| formula | space group | case | theory | solution energy relative to the elemental solute [eV] |
|---|---|---|---|---|
| Sb | R-3m | dilute As solute | ML-r2SCAN+rVV10 | 0.11 |
| molybdenum | Im-3m, cubic | isolated La solute atom | ML-r2SCAN | 3.39 |
| fcc gold | - | isolated Zn solute atom | ML-r2SCAN | -0.53 |
| V | Im-3m | dilute Sb solute | ML-r2SCAN | -0.88 |
| Mn | Fm-3m | dilute W solute | ML-r2SCAN | 0.47 |
| elemental phosphorus | R-3m, rhombohedral | isolated Si solute atom | ML-r2SCAN+rVV10 | 0.51 |
| Ga | P63/mmc | dilute Co solute | ML-r2SCAN | 0.36 |
| elemental tantalum | P4$_1$32, cubic | isolated Ru solute atom | ML-r2SCAN | -1.19 |
| elemental ruthenium | P6$_3$/mmc, hexagonal | isolated Sr solute atom | ML-r2SCAN | 4.82 |
| calcium metal | Im-3m, cubic | isolated V solute atom | ML-r2SCAN | 1.24 |
| α-elemental chromium | - | isolated Pd solute atom | ML-r2SCAN | 0.51 |
| bcc wolfram | - | isolated Cu solute atom | ML-r2SCAN | 1.63 |
| lanthanum metal | P6$_3$/mmc, hexagonal | isolated Mg solute atom | ML-r2SCAN | -0.10 |
| elemental tin | I4$_1$/amd, tetragonal | isolated N solute atom | ML-r2SCAN | 2.20 |
| Zn | Im-3m | dilute Fe solute | ML-r2SCAN | 0.46 |
| elemental bismuth-II | - | isolated Ba solute atom | ML-r2SCAN+rVV10 | -1.81 |